These calculated values have been blurred a little, so none is exact.

The predicted binding energy of the complex (F_O¹⁺ + N_O³⁺ → (F_O–N_O)⁴⁺, energy released on pairing) for a defect pair of F replacing O and N replacing O in MgO (magnesium oxide) (Fm-3m) (remark: F_O–N_O(+4) may not be converged), using approximate HSE06, is about -0.88 eV.
The binding energy of the complex (C_N¹⁺ + Mg_Al¹⁻ → (C_N–Mg_Al)⁰, energy released on pairing) for a defect pair of C replacing N and Mg replacing Al in wurtzite aluminum nitride (P63mc), according to approximate PBE0, is about 1.2 eV.
Approximate r2SCAN puts the binding energy of the complex (V_B¹⁻ + H_i¹⁻ → (V_B–H_i)²⁻, energy released on pairing) for a defect pair of a B monovacancy and a H interstitial in hexagonal boron nitride (remark: v_B can rearrange into a lower defect) at about 4.1 eV.
In the approximate HSE06 description of a defect pair of C replacing O and F replacing O in alpha-quartz silica (P3221) (remark: the host may rearrange around C_O–F_O(+3); C_O–F_O(+3) may not be converged), the binding energy of the complex (p-type limit, E_F = E_v, energy released on pairing) is -1.2 eV.
For Al on Zn's site next to a vacancy of Zn in zinc-blende ZnSe (F-43m), the approximate r2SCAN binding energy of the complex (Al_Zn¹⁺ + V_Zn²⁻ → (Al_Zn–V_Zn)¹⁻, energy released on pairing) is 0.54 eV.
Next is In on Hf's site next to interstitial Li in monoclinic HfO2 (P21/c) (remark: some electrons of In_Hf–Li_i(-2) may be the host's own; some electrons of Li_i(-1) may be the host's own), where approximate PBE0 puts the binding energy of the complex (In_Hf¹⁻ + Li_i¹⁻ → (In_Hf–Li_i)²⁻, energy released on pairing) at 0.28 eV.
Density functional theory with approximate HSE06 puts the binding energy of the complex (n-type limit, E_F = E_c, energy released on pairing) for a vacancy of W next to interstitial H in 2H-WS2 (P63/mmc) (remark: v_W(-3) may not be converged) at 2.37 eV.
The predicted binding energy of the complex (F_O¹⁺ + V_O¹⁻ → (F_O–V_O)⁰, energy released on pairing) for a defect pair of F replacing O and an O monovacancy in baddeleyite-type hafnia, using approximate HSE06, is about 0.09 eV.
For a defect pair of Hf replacing Zr and Mg replacing Zr in monoclinic zirconium dioxide (P21/c), the binding energy of the complex (Hf_Zr⁰ + Mg_Zr²⁻ → (Hf_Zr–Mg_Zr)²⁻, energy released on pairing) at the approximate HSE06 level of theory is about -0.58 eV.
For a defect pair of a H interstitial and a native O interstitial in HfO2 (hafnia) (Pca21), the binding energy of the complex (H_i¹⁺ + O_i⁰ → (H_i–O_i)¹⁺, energy released on pairing) expected from approximate PBE0 is about 0.1 eV.
Result for Ti on Hf's site next to interstitial H in HfZrO4 (Pc, an ordered alloy), approximate HSE06 level, binding energy of the complex (Ti_Hf¹⁻ + H_i¹⁺ → (Ti_Hf–H_i)⁰, energy released on pairing): 0.22 eV.
Approximate PBE0 | a defect pair of F replacing O and W replacing In in InGaZnO4 (IGZO) (P2/m, ordered alloy structure) | binding energy of the complex (F_O¹⁺ + W_In¹⁺ → (F_O–W_In)²⁺, energy released on pairing) | about -0.19 eV
